non-crystalline As16Mg21In45Se18; ML-r²SCAN (remark: a learned potential made the glass); DC dielectric constant 21.6
Hg0.5625Zn0.375Mg0.0625S0.625Se0.125Te0.25/CdS0.5Se0.5, pseudomorphic on GaSb(110); ML-HSE06+SOC (remark: this method failed a lab check); VBM of Hg0.5625Zn0.375Mg0.0625S0.625Se0.125Te0.25 relative to CdS0.5Se0.5 0.57 eV
hexagonal CaCo3Ni2 (space group P6/mmm), neutral Co vacancy, under cobalt-rich conditions; ML-r²SCAN; formation enthalpy 1.22 eV
hexagonal La2RuIn3 (space group P63/mmc); ML-r²SCAN; elastic shear modulus 36.1 GPa
film of Al3Cu on HfO2; ML-r²SCAN (remark: a learned potential made the glass; this method failed a lab check); EWF 3.44 eV
rhombohedral PdCoO2(01-12) on cubic Rb2Te(110); ML-r2SCAN+rVV10 with HSE06 band edges (remark: this method failed a lab check); φ_Bn 1.19 eV
orthorhombic Cu2MgSiSe4 (space group Pmn21), Li substituting for Mg, in the growth environment that most promotes this defect; ML-r2SCAN with HSE06 band edges (remark: further charges may be stable); defect formation energy at mid-gap -0.29 eV
monoclinic Be15AlGa2 (space group P2/m); ML-r²SCAN; plasma energy ħω_p 6.38 eV